monoclinic V3InSe13 (#15) | ML-r2SCAN+rVV10 and PBEsol+U | electronic permittivity: 10.3